Estimated by a model fitted to DFT

estimated r2SCAN+rVV10 run on copper diselenide (010)/barium stannate (110) (remark: this method failed a lab check: work of separation) finished: work of separation = 0.65 J/m²
estimated r2SCAN+rVV10 run on molybdenum monoboride (001)/nickel nitride (0001) finished: work of separation = 5.37 J/m²
estimated r2SCAN+rVV10 run on titanium disilicide (010) [Cmcm]/Ge₂ON₂(110) (remark: this method failed a lab check: work of separation) finished: work of separation = 2.34 J/m²
estimated r2SCAN+rVV10 run on aluminum diboride (101̄2)/titanium dioxide (100) [P4₂/mnm] (remark: this method failed a lab check: work of separation) finished: work of separation = 1.27 J/m²
estimated r2SCAN+rVV10 run on titanium diselenide (0001)/hexagonal molybdenum disulfide (0001) (remark: this method failed a lab check: work of separation) finished: work of separation = 0.31 J/m²
estimated r2SCAN+rVV10 run on scandium dodecaboride (100)/Sr₃GeO(010) (remark: this method failed a lab check: work of separation) finished: work of separation = 1.99 J/m²
estimated r2SCAN+rVV10 run on Fd-3m NdMg2(111) on P4/mbm RbAlF4(100) (remark: this method failed a lab check: work of separation) finished: work of separation = 0.93 J/m²
estimated r2SCAN+rVV10 run on orthorhombic calcium stannate (001)/calcium fluoride (110) finished: work of separation = 1.07 J/m²
estimated r2SCAN+rVV10 run on calcium magnesium nitride (101̄1)/scandium tantalate (010) finished: work of separation = 1.21 J/m²
estimated r2SCAN+rVV10 run on LiPd(101̄1)/terbium arsenide (100) finished: work of separation = 1.75 J/m²
estimated r2SCAN+rVV10 run on Pm-3m SrHg(111) on Fd-3m CoAl2O4(111) (remark: this method failed a lab check: work of separation) finished: work of separation = 2.27 J/m²
estimated r2SCAN+rVV10 run on copper(100)/Pd₃Sn(111) finished: work of separation = 2.97 J/m²
estimated r2SCAN+rVV10 run on palladium tetrafluoride (100)/MgB₉N(0001) finished: work of separation = 5.66 J/m²
estimated r2SCAN+rVV10 run on Ta₂GaC(0001)/iron platinum (101) finished: work of separation = 5.09 J/m²
estimated r2SCAN+rVV10 run on Ba₃P₄(110)/indium nitride (112̄0) finished: work of separation = 1.13 J/m²
estimated r2SCAN+rVV10 run on Cmcm HfGe2(010) on Pnma GdGaO3(100) (remark: this method failed a lab check: work of separation) finished: work of separation = 1.8 J/m²
estimated r2SCAN+rVV10 run on P-3m1 Sc2C(10-10) on P212121 KAs(001) (remark: this method failed a lab check: work of separation) finished: work of separation = 1.12 J/m²
estimated r2SCAN+rVV10 run on PrCd(110)/hafnium monosilicide (110) finished: work of separation = 2.36 J/m²
estimated r2SCAN+rVV10 run on molybdenum disilicide (110) (molybdenum disilicide type) with a strontium(111) overlayer (remark: this method has passed no lab check, and failed one on pairs that react) finished: work of separation = 1.64 J/m²
estimated r2SCAN+rVV10 run on barium oxide (110) (rock salt type) with a titanium aluminide (101) overlayer (remark: this method failed a lab check: a work of adhesion's change between two substrates) finished: work of separation = 1.52 J/m²
estimated r2SCAN+rVV10 run on carbon(0001) (graphite structure) with a lanthanum(111) overlayer (remark: this method failed its lab check) finished: work of separation = 0.82 J/m²
estimated r2SCAN+rVV10 run on Pm-3m NdZn(100) on P21212 Pd7Se4(010) finished: work of separation = 3.33 J/m²
estimated r2SCAN+rVV10 run on titanium monoselenide (101̄0)/potassium oxide (110) (remark: this method failed a lab check: work of separation) finished: work of separation = 0.42 J/m²
estimated r2SCAN+rVV10 run on P63/mcm Sc5Si3(10-10) on Pm-3m BaMoO3(100) finished: work of separation = 3.26 J/m²